# Learned estimates of DFT results for real and hypothetical materials (not simulated directly)

When ScNiC2 [Amm2] is calculated with ML-r2SCAN, the bare intraband plasma frequency ħω_p is 3.35 eV. When orthorhombic Er3Ag2Ga9 intermetallic [Immm] is calculated with ML-r2SCAN, the product of resistivity and electron mean free path along the most favourable axis is 18.9 ×10⁻¹⁶ Ω m². We ran ML-r2SCAN on orthorhombic calcium silver silicide (Ca2AgSi) [Amm2] and found that its T_D is 287 K. We ran ML-r2SCAN on tetragonal silver zinc lutetium oxide (AgZn2LuO4) [I-42m] (T = 300 K) and found that its lattice thermal diffusivity is 1.50 mm²/s.